Estimates, from a fitted model

compound | ML-estimated lattice parameter [Å]
WNb2Sr4O12 [R3m]: 6.7
CoHgO4C4N4 [I-4]: 11.1
Sr0.99Ba0.01HgO2 [R-3m]: 3.90
K0.17Sr0.83Fe2Sb2 [I4/mmm]: 4.24
CeMgF6 [R-3]: 7.1
ScCaSbO5 [P3_121]: 8.0
B3.622Fe0.6C [R-3m]: 4.56
RbSnN3O6 [R3]: 8.1
Na3Sr3AlP4 [P63mc]: 9.3
BaNb0.6Sb0.4O2N [Pm-3m]: 5.48
Cs2SeBr6 (cesium hexabromoselenate) [Fm-3m]: 10.9
N0.39Sr0.61Fe2Bi2 [I4/mmm]: 5.60
LiCoPdF6 [P42/mnm]: 4.82
SeFeCl4.8Br1.2 [P-31c]: 8.5
Ti5.061Ge2.356Al0.5247Mg0.0583 [P63/mcm]: 8.0
CeFeGeH [P4/nmm]: 4.09
Ge0.64Sb6Sn0.36Te10 [R-3m]: 4.29
Yb2Al4AgGe2 [I4/mmm]: 4.53
Tb3Co29C4B10 [P4/nmm]: 9.6
NiTbF6 [R-3]: 5.58
La2Hf0.46Zr1.54Se7 [Fd-3m]: 11.4
Ni1.12Ir0.98Ge0.18Ga0.72 [F-43m]: 6.9
BaLu6Si3B6O24F2 [P3]: 10.3
AlBa2SbO6 [I4/m]: 7.8